| compound | space group | system | method | remark | result |
|---|---|---|---|---|---|
| ordered In0.75Al0.25Sb | P-43m, cubic | Sb on the Al site, under the most favorable growth conditions for the defect | ML-r²SCAN+rVV10 with HSE06 band edges | further charges may be stable | defect formation energy at mid-gap 1.29 eV |
| Pb2NpS4 | Pbam, orthorhombic | substitutional Fe impurity at the Np site | ML-r²SCAN+rVV10 with HSE06 band edges | further charges may be stable | E(0/-) - E_VBM 0.39 eV |
| cubic Ni3Si(100) on a monoclinic BaO2H2(10-1) substrate | - | - | ML-r²SCAN+rVV10 with HSE06 band edges | this method failed a lab check | electron barrier height 2.59 eV |
| Zr3TaN2 | P21/m | neutral N vacancy, N-rich | ML-r²SCAN | - | E_f 3.99 eV |